We used a machine-learned model to estimate what the named method would give for every value below; these are not calculations or measurements. Some random noise has been added.

Modelling Pd(001) on BaO-ended cubic perovskite-type BaTiO3(001) with H at a dose of 2.5e14 cm^-2 where the two meet (remark: this method failed a lab check: a work of adhesion's change between two substrates) with estimated r2SCAN+rVV10, one finds that the relaxed film-substrate work of separation is 1.2 J/m2.
In the estimated r2SCAN description of the Cd/Ge(001) heterointerface hosting a single Pt interstitial (remark: an idealized interface), the dopant segregation energy (positive if the dopant prefers the semiconductor interior to every interface site) is -2.2 eV.
For a film of Ir(111) on rutile-type RuO2(110) with 6.4 F atoms per square nanometre at the interface (remark: not checked against measurements), estimated r2SCAN gives the relaxed film-substrate work of separation as about 1.19 J/m².
Estimated HSE06 pair binding energy (energy of the isolated neutral defects minus that of the neutral pair) for Bi substituting for Si directly beside substitutional Ca on the Si site in silicon: 1.61 eV.
Modelling one C atom in an interstitial position placed at the VGe2-on-Si(111) interface (remark: an idealized interface) with estimated r2SCAN, one finds that the interfacial segregation energy (energy at the preferred interface site, taking the semiconductor interior as zero) is -2.7 eV.
The estimated r2SCAN+rVV10 work of separation for Nb(110)/Ta-ended TaN(0001) (tungsten carbide structure) with Mn impurities at 1.2e15 cm⁻² between film and substrate (remark: this method has passed no lab check, and failed one on pairs that react) is about 4.79 J/m2.
The table lists the estimated HSE06 binding energy for Pd on the Si sublattice next to a substitutional Re atom in silicon (remark: all defects neutral) as about 0.7 eV.
In the case of one Sn atom in place of a host Si atom at the boundary between Si(110) and a film of IrSi (MnP type) (remark: an idealized interface), the interface segregation energy (lowest-energy interface site minus semiconductor bulk site) from estimated r2SCAN is -0.4 eV.
Based on estimated HSE06, the association energy (energy released on pairing, with all species neutral) for the Ru_i defect directly beside an interstitial H atom in orthorhombic Si2N2O is estimated at about 3.0 eV.
For the binding energy (energy released when two neutral defects form a neutral pair) for Br substituting for O and one P atom in place of a host Sn atom on neighbouring sites in SnO (P4/nmm), the estimated HSE06 value is about 0.62 eV.
Going by estimated HSE06, the overall cluster binding energy (all species neutral, positive when more stable than the fully separated parts) for a complex of one vacancy and one Sb and one B on adjoining lattice sites in Si (Fd-3m) should be 2.19 eV.
